Surrogate-model predictions for known or invented materials

formula & method & interface energy [J/m²] \\
\hline
Ca2N on GaN(000-1) & ML-DFT-r2SCAN & 0.92 \\
CdTe(110)–Ca2In interface & ML-DFT-r2SCAN & -1.82 \\
Cd2SeTe(001)–ZrNi interface & ML-DFT-r2SCAN & -0.13 \\
InGaAs2(110)–RhSb interface & ML-DFT-r2SCAN & 0.66 \\
β-Ga2O3(100)–Pt3Sn interface & ML-DFT-r2SCAN & 1.56 \\
InAs(110)–ZrMo2 interface & ML-DFT-r2SCAN & 0.16 \\
Zr6FeAl2 on Si(001), with segregated Te & ML-DFT-r2SCAN & -0.14 \\
Si(110)–Pt7Cu interface, with C segregated at the interface & ML-DFT-r2SCAN & -2.65 \\